Estimates from a network trained on simulations for materials that may not exist (not first-principles results).

ML-r2SCAN run on Y2ZrAl9 (P4/mmm, tetragonal) finished: shear modulus of elasticity = 71 GPa
ML-r2SCAN run on Sc7Hf4N12 (P-1, triclinic) finished: shear modulus of elasticity = 159 GPa
ML-r2SCAN run on Th7Co3 (P6_3mc, hexagonal) finished: shear modulus of elasticity = 23 GPa
ML-r2SCAN run on Sc6Zn6ReSi14Ni28Pt (P2/m, monoclinic) finished: shear modulus of elasticity = 79 GPa
ML-r2SCAN run on V2Ni3Pd4 (C2/m, monoclinic) finished: shear modulus of elasticity = 82 GPa
ML-r2SCAN run on Sc5Sn4 (Cmce, orthorhombic) finished: shear modulus of elasticity = 37 GPa
ML-r2SCAN run on TaPd3Au4 (P4mm, tetragonal) finished: shear modulus of elasticity = 46 GPa
ML-r2SCAN run on Y3ScAl4 (P4/mmm, tetragonal) finished: shear modulus of elasticity = 41 GPa